Surrogate-model predictions

Crystal, Theory, Work of separation [J m-2]
tetragonal SnO₂(100) on top of orthorhombic LiC(101), surrogate r2SCAN+rVV10, 0.9
trigonal Co₂AlSi₂(0001) on top of orthorhombic Hf₃AlN(010), surrogate r2SCAN+rVV10, 4.2
P63/mmc Zr(0001) on Im-3m Ir3Ge7(110), surrogate r2SCAN+rVV10, 3.6
hexagonal WC(112̄0) on top of cubic Ag(100), surrogate r2SCAN+rVV10, 2.7